Approximate values: calculated results with some random noise added.

For Al0.5Ga0.5N/Al0.3125Ga0.6875N on Al0.5Ga0.5N(0001), the electron barrier from the first layer into the second expected from approximate HSE06 + SOC is -0.06 eV.
For the boron interstitial at site 3 (1 Ti and 3 Si neighbours) in an amorphous Ti₀.₅₀Si₀.₅₀ contact layer on silicon (sample 1), the segregation energy from the bulk at the approximate HSE06 + SOC level of theory is -1.13 eV.
Approximate DFT-r2SCAN | B on Si's site next to interstitial H in α-quartz SiO2 (P3221) | binding energy (positive if they attract) (B_Si(0) + H_i(+1) → B_Si–H_i(+1)) | 0.9 eV
Going by approximate r2SCAN+rVV10, the work of separation for Fm-3m TaC(100) on I41/amd YSi2(001) should be 1.2 J/m².
Going by approximate DFT-HSE06, the migration barrier (in all three dimensions) for hydrogen interstitial migration in tetragonal strontium titanate (I4/mcm, 1+ charge state) should be 0.82 eV.
[approximate DFT-r2SCAN] The upper bound on the migration barrier (in all three dimensions) for migration of the S_O–V_O pair in monoclinic zirconia (P2₁/c, neutral charge state) (remark: In HSE06, in the smaller cell, the end of a hop relaxed to below the form that HSE06's barrier counts from, so that barrier may be too low by about 0.1 eV) is 3.26 eV.
The entry for an antimonene/SnS₂ van der Waals heterostructure (remark: unreliable, as it has next to no gap; this method failed a lab check: barrier for holes) records the approximate r2SCAN+rVV10 with HSE06 band edges hole barrier from the lower sheet into the upper as -2.0 eV.
The approximate DFT-HSE06 data give the segregation energy (from the interior of Si) for Tl in place of Ge or Si at the interface of Ge on Si(001) (1.69×10¹⁴ per cm²) as about -0.48 eV.
The approximate HSE06 + SOC hole barrier from the first layer into the second for the junction between Zn₀.₈₁₂₅Cd₀.₁₈₇₅S and ZnS₀.₅Se₀.₅, coherently strained to (001)-oriented Zn₀.₆₈₇₅Mg₀.₃₁₂₅S is -0.58 eV.
For a Σ5(310) grain boundary in Mo with its tight atom taken out, in a 3-fold cell, the segregation energy per defect at the approximate DFT-r2SCAN level of theory is -0.88 eV.
Note on substitutional Te on Ge or Si sites at the Si₀.₅Ge₀.₅/Si(001) interface (impurity sheet density 1.69×10¹⁴ cm⁻²) (remark: the alloy is an ordered stand-in): partition energy (inside Si0.5Ge0.5 less inside Si) with approximate DFT-HSE06 is about 0.02 eV.
Using approximate r2SCAN+rVV10, we find that the work of separation for Ti₃Al(101̄0) grown on NbC(100) is about 3.28 J/m².
The approximate r2SCAN+rVV10 with HSE06 band edges functional places the conduction offset (film less substrate) for the ErAuSn(100)/TeO₂(101) heterojunction (remark: 4f levels left out) at -2.00 eV.
Based on approximate DFT-r2SCAN, the segregation energy (from the interior of In0.5Al0.5As) for substitutional Cd on the Al, Ga or In site at the In₀.₅Al₀.₅As/In₀.₅Ga₀.₅As(001) heterointerface (impurity sheet density 0.72×10¹⁴ cm⁻²) is estimated at about -0.1 eV.
The migration barrier (in all three dimensions) for Fe migration by the interstitial mechanism in Sc2O3 (Ia-3, bixbyite, charge +1, unpaired electrons: 3), according to approximate DFT-HSE06, is 1.30 eV.
The approximate r2SCAN+rVV10 with HSE06 band edges functional places the electron barrier from the lower sheet into the upper for PbBi2Te4 on WS2 at about -1.43 eV.
Question: For sample 3 of the a-Ti₀.₆₂(Si,Ge)0.38/Si₀.₅Ge₀.₅ junction with S-for-Ge substitution in the amorphous layer (site 8, coordination shell of 9 Ti), what is the segregation energy from the bulk in approximate r2SCAN (VASP, relaxed)? Answer: -2.83 eV.
The approximate PBE0 prediction for the transition level above valence band (+2/0) of the As_Ge–As_Ge complex in rutile germanium dioxide (P4₂/mnm) is 3.27 eV.
